| Formula | Space group | Method | Result |
|---|---|---|---|
| Ba<sub>2</sub>ZnO<sub>3</sub> | Immm, #71 | ML-r²SCAN | C<sub>13</sub> 57 GPa |
| In<sub>0.875</sub>Ga<sub>0.125</sub>As/In<sub>0.3125</sub>Al<sub>0.6875</sub>As interface grown on AlSb(110) | - | ML-HSE06 + spin-orbit coupling | estimated E<sub>g</sub>(In<sub>0.875</sub>Ga<sub>0.125</sub>As) 0.171 eV |
| SrSnSbAs | Cc, #9 | ML-r2SCAN+rVV10 | lattice vibrational free energy at 50 K 19.9 meV/atom |
| La<sub>6</sub>Ir<sub>2</sub>AsSe<sub>3</sub> | P-4m2, #115 | ML-r2SCAN+rVV10 | spin polarization ratio at the Fermi level -4 % |
| LaMg2NiSn | I4mm | ML-r²SCAN | Fermi-surface rms average of v<sub>F</sub> 5.43 ×10⁵ m/s |
| SAgAl<sub>2</sub>Be | Imm2, #44 | ML-r²SCAN | reflectance at 450 nm 48.6 % |
| Ce<sub>2</sub>MoO<sub>6</sub> | Immm, #71 | ML-r²SCAN | volume-normalized absorption cross section of a small nanosphere in water (700–1350 nm) 2.66 μm²/μm³ |
| SbC<sub>4</sub>N<sub>3</sub> | Ima2, #46 | ML-r2SCAN+rVV10 and r2SCAN | sum of infrared (IR) band intensities 4827 km/mol |